Neural-network predictions.

ML-r2SCAN+rVV10 predicts that trigonal Cs6AgI5 [P-3m1] has an electron band mass of 0.86 m_e. ML-DFT-r2SCAN predicts that cubic In3GaF6 [Fm-3m] has an electron band mass of 0.53 m_e. ML-DFT-r2SCAN predicts that BaSrCd2Se4O12 [I41/a] has an electron band mass of 1.93 m_e. ML-DFT-r2SCAN predicts that rhombohedral LiRh(CO3)2 [R-3] has an electron band mass of 3.7 m_e.